According to ML-r2SCAN, Sr2Rh3IrGe4 [P-4m2] has an average speed of sound of 2.99 km s⁻¹.